Predictions of a model fitted to DFT for real and hypothetical materials.

Q: What does ML-r2SCAN+rVV10 give for bilayer PtNCl (remark: this method failed a lab check)?
A: The work of separation is 0.280 J/m².

Q: What does ML-r2SCAN+rVV10 give for double-layer AsSe<sub>3</sub> (remark: this method failed a lab check)?
A: The work of separation is 0.273 J/m².

Task: estimate the ML-r2SCAN+rVV10 result for bilayer Zr2PS2 (remark: this method failed a lab check).
Answer: work of separation 0.327 J/m²

Task: estimate the ML-r2SCAN+rVV10 result for double-layer Bi<sub>2</sub>TeS<sub>2</sub> (remark: this method failed a lab check).
Answer: work of separation 0.278 J/m²

Task: estimate the ML-r2SCAN+rVV10 result for bilayer AgNH3I (remark: this method failed a lab check).
Answer: work of separation 0.303 J/m²

Task: estimate the ML-r2SCAN+rVV10 result for double-layer CrSbSe<sub>4</sub> (remark: this method failed a lab check).
Answer: work of separation 0.304 J/m²

Q: What does ML-r2SCAN+rVV10 give for double-layer AlS (remark: this method failed a lab check)?
A: The work of separation is 0.225 J/m².

Task: estimate the ML-r2SCAN+rVV10 result for double-layer TiCu<sub>2</sub>S<sub>4</sub> (remark: this method failed a lab check).
Answer: work of separation 0.369 J/m²

Task: estimate the ML-r2SCAN+rVV10 result for double-layer ZnBr<sub>2</sub> (remark: this method failed a lab check).
Answer: work of separation 0.189 J/m²

Q: What does ML-r2SCAN+rVV10 give for bilayer LaCl2 (remark: this method failed a lab check)?
A: The work of separation is 0.211 J/m².

Task: estimate the ML-r2SCAN+rVV10 result for double-layer CaI<sub>2</sub> (remark: this method failed a lab check).
Answer: work of separation 0.163 J/m²

Task: estimate the ML-r2SCAN+rVV10 result for double-layer SiTe (remark: this method failed a lab check).
Answer: work of separation 0.300 J/m²

Q: What does ML-r2SCAN+rVV10 give for double-layer YBr<sub>3</sub> (remark: this method failed a lab check)?
A: The work of separation is 0.160 J/m².

Task: estimate the ML-r2SCAN+rVV10 result for double-layer FeCl<sub>3</sub> (remark: this method failed a lab check).
Answer: work of separation 0.192 J/m²

Task: estimate the ML-r2SCAN+rVV10 result for double-layer NiTeI<sub>2</sub> (remark: this method failed a lab check).
Answer: work of separation 0.269 J/m²

Q: What does ML-r2SCAN+rVV10 give for bilayer ThTeSe (remark: this method failed a lab check)?
A: The work of separation is 0.295 J/m².

Task: estimate the ML-r2SCAN+rVV10 result for double-layer BiS<sub>2</sub> (remark: this method failed a lab check).
Answer: work of separation 0.374 J/m²

Task: estimate the ML-r2SCAN+rVV10 result for double-layer TaTe<sub>4</sub>Br (remark: this method failed a lab check).
Answer: work of separation 0.300 J/m²

Q: What does ML-r2SCAN+rVV10 give for bilayer NiSeO3 (remark: this method failed a lab check)?
A: The work of separation is 0.344 J/m².

Task: estimate the ML-r2SCAN+rVV10 result for double-layer Nb<sub>2</sub>LiS<sub>4</sub> (remark: this method failed a lab check).
Answer: work of separation 0.386 J/m²

Q: What does ML-r2SCAN+rVV10 give for bilayer SrBi2O4 (remark: this method failed a lab check)?
A: The work of separation is 0.353 J/m².

Task: estimate the ML-r2SCAN+rVV10 result for double-layer In<sub>2</sub>Te<sub>5</sub> (remark: this method failed a lab check).
Answer: work of separation 0.283 J/m²

Task: estimate the ML-r2SCAN+rVV10 result for double-layer Nb<sub>2</sub>PtSe<sub>7</sub> (remark: this method failed a lab check).
Answer: work of separation 0.342 J/m²

Q: What does ML-r2SCAN+rVV10 give for double-layer CuAlP<sub>2</sub>Se<sub>6</sub> (remark: this method failed a lab check)?
A: The work of separation is 0.270 J/m².